{"formula": "InSb3O6(PO4)2", "sg": "P1", "xc": "ML-r2SCAN+rVV10", "electron band mass [m_e]": 0.45}
{"formula": "Li2Ag4P6O18·2H2O", "sg": "P-1", "xc": "ML-r²SCAN", "electron band mass [m_e]": 0.56}
{"formula": "Ga4In6Te25", "sg": "I-4", "xc": "ML-HSE06", "estimated electronic band gap [eV]": 1.49}
{"formula": "palladium(100)/zinc telluride (111)B interface, coincidence cell 2", "xc": "ML-r2SCAN+rVV10 with HSE06 band edges", "remark": "this method failed a lab check", "n-SBH [eV]": 1.50}